Source of all values: a machine-learned model estimating the named method's output, not calculations or measurements. Some random noise has been added.

For an Y-on-Sn substitution neighboring a Ni-on-Sn substitution in rutile tin dioxide (P42/mnm), the surrogate HSE binding energy (positive if they attract) (between neutral defects) is 0.2 eV.
In surrogate HSE, the pair binding energy for neutral defects (positive means attraction) associated with a defect pair of substitutional W on the Si site and the N interstitial in zinc blende SiGe (ordered alloy structure) is about 2.14 eV.
Modelling 1L-WSe2 with substitutional As on the Se site sitting right next to a single Cl adatom (remark: all defects neutral) with surrogate HSE, one finds that the pair binding energy is 1.52 eV.
[surrogate r²SCAN+rVV10] The relaxed work of separation for the Au(111)/LiTaO3(10-10) (lithium niobate structure) boundary decorated with 10.7 atoms/nm² of S (remark: this method failed a lab check: a work of adhesion's change between two substrates) is 0.30 J/m^2.
For reference, the surrogate r²SCAN+rVV10 relaxed work of adhesion for the Ag(001)/Al2O3(0001) (corundum structure) boundary decorated with 5.1e14 C atoms per square centimetre (remark: this method failed a lab check: a work of adhesion's change between two substrates) is 0.8 J/m^2.
Surrogate HSE predicts the binding energy of the complex (> 0 is attractive) for neutral pair from neutral constituents for Mo on Ga's site next to Te on P's site in zinc-blende GaP (F-43m) to be 0.7 eV.
Result for the Bi(0001)/ZrO2(101) (tetragonal zirconia structure) boundary decorated with 5.1 O atoms per square nanometre (remark: this method failed a lab check: a work of adhesion's change between two substrates), surrogate r²SCAN+rVV10 level, relaxed interfacial work of separation: 0.48 J/m^2.
Density functional theory with surrogate HSE puts the association energy (positive if bound) for neutral pair from neutral constituents for a Sr–Mn defect pair (Sr(Hf)–Mnᵢ) in monoclinic hafnium(IV) oxide (P2₁/c) at about 5.4 eV.
For Ir(111) deposited over 2.5 atoms of F per square nanometre on ZrO2(001) (baddeleyite structure) (remark: not checked against measurements), surrogate r²SCAN gives the work of separation as 1.30 J/m^2.
Result for the complex formed by a selenium vacancy defect and a cobalt-on-zinc substitution in zinc selenide (ZnSe), surrogate HSE level, binding energy of the complex for neutral pair from neutral constituents (positive = bound): 1.3 eV.
Applied to the C_Ge substitutional defect where Pd meets Ge(001) (remark: an idealized interface), surrogate r²SCAN gives the interfacial dopant segregation energy as about -0.53 eV.
